Calculated results with some random noise added

| compound | case | method | remark | result |
|---|---|---|---|---|
| wurtzite GaN | V_Ga defect directly beside In on the Ga sublattice | approximate HSE06 | In_Ga–v_Ga can rearrange into a lower defect | energy gain upon In_Ga(0) + v_Ga(0) → In_Ga–v_Ga(0) -0.15 eV |
| monoclinic HfO2 | first-neighbour pair formed by the V_O defect and Sn substituting for Hf | approximate HSE06 | - | energy released by the reaction Sn_Hf(-1) + v_O(0) → Sn_Hf–v_O(-1) 1.67 eV |